Estimated by a model fitted to DFT

Calculations on a Ga-on-As antisite complexed with F in an interstitial position (Ga$_{As}$–F$_{i}$) in cubic GaAs with surrogate HSE06 (remark: shallow levels aren't counted) yield a transition level ε(-3/-2) measured from the VBM of 1.26 eV. Calculations on Ga-site Be complexed with Ga-site W (Be$_{Ga}$–W$_{Ga}$) in zinc-blende GaP (F$\bar{4}$3m, No. 216) with ML-HSE06 (remark: shallow levels aren't counted) yield a transition level ε(0/+1) measured from the VBM of 0.87 eV. Calculations on Ga on O's site next to interstitial N in α-quartz SiO2 (P3221) with ML-estimated HSE06 (remark: shallow levels aren't counted) yield a transition level ε(0/+1) measured from the VBM of 3.58 eV. With surrogate HSE06, we obtain for Mn on Zn's site next to N on Te's site in ZnTe (F-43m) (remark: shallow levels aren't counted) a transition level ε(-2/-1) measured from the VBM of 1.8 eV. Calculations on Sc-site Re complexed with Sc-site Ta (Re$_{Sc}$–Ta$_{Sc}$) in bixbyite Sc$_{2}$O$_{3}$ with surrogate HSE06 (remark: shallow levels aren't counted) yield a transition level ε(-1/0) measured from the VBM of 4.98 eV. With estimated HSE06, we obtain for Sn-site Be complexed with Sn-site Ta (Be$_{Sn}$–Ta$_{Sn}$) in rutile SnO$_{2}$ (P4$_{2}$/mnm, No. 136) (remark: shallow levels aren't counted) a transition level ε(-1/0) measured from the VBM of 1.02 eV. Calculations on B-site W complexed with Cl in an interstitial position (W$_{B}$–Cl$_{i}$) in cubic BN with ML-estimated HSE06 (remark: shallow levels aren't counted) yield a transition level ε(-1/0) measured from the VBM of 4.99 eV. With ML-estimated HSE06, we obtain for Mg on Ti's site next to P on Ti's site in tetragonal SrTiO3 (I4/mcm) (remark: shallow levels aren't counted) a transition level ε(-3/-1) measured from the VBM of 3.37 eV. Calculations on Mo on Ga's site next to interstitial vanadium (V, which isn't a vacancy) in β-Ga2O3 (C2/m) with ML-predicted HSE06 (remark: shallow levels aren't counted) yield a transition level ε(0/+1) measured from the VBM of 3.74 eV. With ML-HSE06, we obtain for C-site Mg complexed with Cu in an interstitial position (Mg$_{C}$–Cu$_{i}$) in 4H-SiC (remark: shallow levels aren't counted) a transition level ε(0/+1) measured from the VBM of 1.07 eV. Calculations on O-site F complexed with Hf-site Li (F$_{O}$–Li$_{Hf}$) in polar orthorhombic HfO$_{2}$ (Pca2$_{1}$, No. 29) with ML-HSE06 (remark: shallow levels aren't counted) yield a transition level ε(+1/+2) measured from the VBM of 0.47 eV. Calculations on C in an interstitial position complexed with F in an interstitial position (C$_{i}$–F$_{i}$) in diamond-cubic Ge (Fd$\bar{3}$m, No. 227) with ML-predicted HSE06 (remark: shallow levels aren't counted) yield a transition level ε(-1/0) measured from the VBM of 0.47 eV. With estimated HSE06, we obtain for Y-site Ca complexed with Y-site W (Ca$_{Y}$–W$_{Y}$) in bixbyite Y$_{2}$O$_{3}$ (remark: shallow levels aren't counted) a transition level ε(-2/-1) measured from the VBM of 5.4 eV. With ML-estimated HSE06, we obtain for Ba on Zr's site next to Mg on Zr's site in monoclinic ZrO2 (P21/c) (remark: shallow levels aren't counted) a transition level ε(-2/0) measured from the VBM of 1.4 eV. With estimated HSE06, we obtain for a substitutional S impurity complexed with Cu in an interstitial position (S$_{C}$–Cu$_{i}$) in C (Fd$\bar{3}$m, No. 227) (remark: shallow levels aren't counted) a transition level ε(-1/0) measured from the VBM of 4.47 eV. With estimated HSE06, we obtain for Ge on Si's site next to interstitial Cl in diamond cubic Si (Fd-3m) (remark: shallow levels aren't counted) a transition level ε(0/+1) measured from the VBM of 1.07 eV. Calculations on Al-site Ta complexed with Al-site Ta (Ta$_{Al}$–Ta$_{Al}$) in rhombohedral LaAlO$_{3}$ (R$\bar{3}$c, No. 167) with estimated HSE06 (remark: shallow levels aren't counted) yield a transition level ε(+1/+2) measured from the VBM of 4.49 eV. With estimated HSE06, we obtain for Fe on Al's site next to Ta on Al's site in theta-Al2O3 (C2/m) (remark: shallow levels aren't counted) a transition level ε(-1/0) measured from the VBM of 5.48 eV. Calculations on Al-site Sn complexed with a vacancy on the Al sublattice (Sn$_{Al}$–V$_{Al}$) in 2H-AlN with ML-HSE06 (remark: shallow levels aren't counted) yield a transition level ε(+1/+2) measured from the VBM of 0.22 eV. Calculations on As on O's site next to Y on Zr's site in HfZrO4 (Pc) (an ordered alloy) with ML-predicted HSE06 (remark: shallow levels aren't counted) yield a transition level ε(+2/+4) measured from the VBM of 1.94 eV. With ML-HSE06, we obtain for Ga-site Y complexed with a vacancy on the Ga sublattice (Y$_{Ga}$–V$_{Ga}$) in wurtzite GaN (remark: shallow levels aren't counted) a transition level ε(-2/-1) measured from the VBM of 1.8 eV. With estimated HSE06, we obtain for In-site Al complexed with In-site Re (Al$_{In}$–Re$_{In}$) in bixbyite In$_{2}$O$_{3}$ (Ia$\bar{3}$, No. 206) (remark: shallow levels aren't counted) a transition level ε(+2/+3) measured from the VBM of 1.99 eV. Calculations on Zn-site Mg complexed with Mn in an interstitial position (Mg$_{Zn}$–Mn$_{i}$) in wurtzite ZnO with estimated HSE06 (remark: shallow levels aren't counted) yield a transition level ε(+3/+4) measured from the VBM of 0.03 eV. Calculations on Sn-site Ga complexed with O-site Te (Ga$_{Sn}$–Te$_{O}$) in tetragonal SnO with ML-estimated HSE06 (remark: shallow levels aren't counted) yield a transition level ε(-1/0) measured from the VBM of 0.33 eV.